Al(111) on top of AlF₃(011̄2) by ML-r2SCAN+rVV10 (remark: this method failed a lab check) => work of separation 0.38 J/m²
Mg(0001) on top of Ga-ended Ti₂GaC(0001) by ML-r2SCAN+rVV10 (remark: this method failed a lab check) => work of separation 1.87 J/m²
Os(0001) on ZnO(11−20) (wurtzite structure) by ML-r2SCAN+rVV10 (remark: this method failed a lab check) => work of separation 1.80 J/m²
Cd(0001) on top of Ti₂N(111) by ML-r2SCAN+rVV10 (remark: this method failed a lab check) => work of separation 1.70 J/m²
TiN(001) on top of tetragonal zirconia-structured ZrO₂(001) by ML-r2SCAN+rVV10 (remark: this method failed a lab check) => work of separation 1.19 J/m²
Tl(0001) on top of RuB₂(210) by ML-r2SCAN+rVV10 (remark: this method failed a lab check) => work of separation 1.63 J/m²
Zn(0001) on top of TiSi-ended Ti₅Si₃(0001) by ML-r2SCAN+rVV10 (remark: this method failed a lab check) => work of separation 2.27 J/m²
Pb(111) on top of MoO₂(010) by ML-r2SCAN+rVV10 (remark: this method failed a lab check) => work of separation 0.54 J/m²
Re(0001) on top of Si₂N₂O(110) by ML-r2SCAN+rVV10 (remark: this method failed a lab check) => work of separation 2.16 J/m²
Cr(110) on top of B-ended HfB₂(0001) by ML-r2SCAN+rVV10 (remark: this method failed a lab check) => work of separation 5.71 J/m²
Ir(111) on TiO2-ended SrTiO3(001) (cubic perovskite structure) by ML-r2SCAN+rVV10 (remark: this method failed a lab check) => work of separation 1.50 J/m²
V(110) on top of B-ended AlB₂(0001) by ML-r2SCAN+rVV10 (remark: this method failed a lab check) => work of separation 5.76 J/m²
Ni(001) on Si-ended V3Si(111) (A15 structure) by ML-r2SCAN+rVV10 (remark: this method failed a lab check) => work of separation 4.57 J/m²
Li(110) on top of NbN(110) by ML-r2SCAN+rVV10 (remark: this method failed a lab check) => work of separation 2.50 J/m²
Os(0001) on top of Sb₂O₃(100) by ML-r2SCAN+rVV10 (remark: this method failed a lab check) => work of separation 0.92 J/m²
Pt(001) on top of Sc₂O₃(110) by ML-r2SCAN+rVV10 (remark: this method failed a lab check) => work of separation 1.50 J/m²